ML-PBEsol+U gives CaSiO3 (space group R-3, rhombohedral) a static k value of 11.8.